These calculated values have been blurred a little, so none is exact

approximate HSE06 predicts that a complex of an aluminum substitutional on hafnium and a silicon substitutional on hafnium in monoclinic HfO2 [P21/c] has an E_bind for Al(Hf)⁰ + Si(Hf)⁰ → (Al(Hf)-Si(Hf))⁰ (positive means attraction) of 1.19 eV.